Machine-learning estimates for real and hypothetical materials (not first-principles results):

We ran ML-r2SCAN+rVV10 with HSE06 band edges on tetragonal AlInP2(112) [zincblende (110)] grown on cubic KBr(100) and found that its band offset VBM(AlInP2) − VBM(KBr) is 1.88 eV.
We ran ML-r2SCAN on Re3Y on amorphous HfO2 with 7 O/nm² between them (remark: a learned potential made the glass) and found that its ideal work of separation with unrelaxed surfaces is 3.42 J/m^2.
When chalcopyrite MgGeAs2(001) grown on cubic C(110), fit 2 is calculated with ML-r2SCAN+rVV10 with HSE06 band edges, the band offset VBM(MgGeAs2) − VBM(C) is 0.72 eV.
We ran ML-r2SCAN on SrPbF6 (Fm-3m) and found that its m_h is 6.5 m_0.
When amorphous Ga64Sn26In10 oxide is calculated with ML-r2SCAN+rVV10 (remark: a learned potential made the glass), the Young's modulus of elasticity is 125 GPa.
We ran ML-r2SCAN on Ca6ErZn5 (Cmmm) and found that its ΔE_f is -0.18 eV/atom.
We ran ML-r2SCAN+rVV10 with HSE06 band edges on the fcc Au(111)/tetragonal LaCuOSe(101) contact, fit 2 (remark: this method failed a lab check) and found that its barrier height Φ_Bn is 2.00 eV.
When AgMgInS3 (Cm) is calculated with ML-r2SCAN+rVV10, the effective mass of electrons is 0.220 m_0.